crystal  space group  functional  result
trigonal Al$_{6}$AgH$_{5}$C$_{2}$S$_{10}$  P3  ML-r2SCAN+rVV10  hole mass 4.1 m_e
CsNa3Tc2I10Cl2  P-1  ML-r2SCAN+rVV10  hole mass 1.89 m_e
rhombohedral Ca$_{8}$BiIn$_{15}$O$_{32}$  R$\bar{3}$m  ML-r2SCAN meta-GGA  hole mass 4.5 m_e
triclinic C$_{13}$H$_{9}$FO$_{3}$  P$\bar{1}$  ML-r2SCAN+rVV10  hole mass 8.4 m_e
trigonal LaGaV$_{2}$O$_{8}$  P$\bar{3}$m1  ML-HSE06 with spin-orbit coupling where it matters, averaged at 300 K, over all directions  mean hole mass in HSE06 2.04 mₑ
C17H12FNO  P-1  ML-r2SCAN+rVV10  hole mass 8.5 m_e
orthorhombic LiNa$_{3}$Br$_{4}$  Cmmm  ML-r2SCAN+rVV10  hole mass 2.18 m_e
GeP4Se8  F-43m  ML-r2SCAN+rVV10  hole mass 0.68 m_e
monoclinic InB$_{5}$O$_{8}$(OH)$_{2}$  C2  ML-r2SCAN meta-GGA  hole mass 5.7 m_e
L21 Ru$_{2}$TiSi  -  ML-r2SCAN+rVV10  hole mass 0.223 m_e
monoclinic Ca$_{2}$Nd$_{2}$O$_{2}$S$_{3}$  C2/m  ML-r2SCAN meta-GGA  hole mass 1.16 m_e
tetragonal MgCu₂SiTe₄  #82  ML-r2SCAN+rVV10  hole mass 0.54 m_e
triclinic C$_{5}$H$_{18}$Ga$_{9}$N  P$\bar{1}$  ML-r2SCAN+rVV10  hole mass 5.2 m_e
monoclinic K$_{2}$BiTh$_{2}$Te$_{6}$  C2/m  ML-r2SCAN+rVV10  hole mass 4.5 m_e
triclinic AgHg$_{3}$GaS$_{5}$  P1  ML-r2SCAN meta-GGA  hole mass 1.09 m_e
monoclinic ZrSi$_{2}$H$_{3}$N$_{4}$F$_{3}$  C2  ML-r2SCAN+rVV10  hole mass 1.49 m_e
monoclinic MnF$_{3}$ (manganese trifluoride)  C2/c  ML-r2SCAN+U  hole mass 1.99 m_e
monoclinic BaLa$_{4}$Ge$_{7}$I$_{6}$N$_{12}$  P2$_{1}$  ML-r2SCAN meta-GGA  hole mass 2.55 m_e
Ag3HgVO4  P1  ML-r2SCAN meta-GGA  hole mass 1.05 m_e
monoclinic Na$_{5}$Be$_{3}$Tl$_{3}$Zn$_{2}$Ag$_{2}$I$_{20}$  P2$_{1}$/m  ML-r2SCAN+rVV10  hole mass 2.02 m_e
monoclinic PtN$_{2}$O$_{7}$  Pc  ML-r2SCAN+rVV10  hole mass 6.4 m_e
monoclinic RbH$_{2}$Cl$_{3}$  C2/c  ML-r2SCAN meta-GGA  hole mass 4.1 m_e
triclinic C$_{13}$H$_{13}$NO$_{3}$S  P$\bar{1}$  ML-r2SCAN+rVV10  hole mass 9.7 m_e
orthorhombic SrHoCuTeS$_{2}$  Cmcm  ML-r2SCAN+rVV10  hole mass 0.55 m_e
triclinic InCrSbF$_{6}$  P1  ML-r2SCAN+U+rVV10  hole mass 6.5 m_e
tetragonal NpTe$_{2}$Br$_{6}$O$_{6}$  I4/mmm  ML-r2SCAN+rVV10  hole mass 2.33 m_e
Ba2Nd2Zn2Ti2O11  P4/mmm  ML-r2SCAN meta-GGA  hole mass 0.87 m_e
GaPaF6  I4/m  ML-r2SCAN meta-GGA  hole mass 2.08 m_e
Ba7Co5Sb2I3O18  Cmcm  ML-r2SCAN+U  hole mass 4.4 m_e
C6H11NF2  P-1  ML-r2SCAN+rVV10  hole mass 8.2 m_e
rhombohedral Sc$_{3}$SBr$_{7}$  R3m  ML-r2SCAN+rVV10  hole mass 1.93 m_e
Mg3(PO4)2·8H2O  C2/c  ML-r2SCAN+rVV10  hole mass 17.9 m_e